Surrogate-model predictions

1. 4H-SiC in P6$_{3}$mc, #186, Mo on the C site paired with antisite Si on the C sublattice: ML-HSE binding energy for Fermi level at the conduction band minimum (isolated defects minus complex) 0.16 eV
2. HfZrO4 in Pc, B on Hf's site next to a vacancy of Zr, an ordered alloy: surrogate HSE binding energy for $\mathrm{B_{Hf}}$′ + $\mathrm{V_{Zr}}^{×}$ ⇌ ($\mathrm{B_{Hf}}$-$\mathrm{V_{Zr}}$)′ (isolated defects minus complex) 1.05 eV
3. wurtzite AlN in P63mc, K on Al's site next to Mo on Al's site: surrogate HSE binding energy for neutral pair from neutral constituents (isolated defects minus complex) 4.1 eV
4. HfO$_{2}$ in Pca2$_{1}$, #29, Y on the Hf site paired with a Li interstitial: estimated HSE binding energy for Fermi level at the conduction band minimum (isolated defects minus complex) 0.08 eV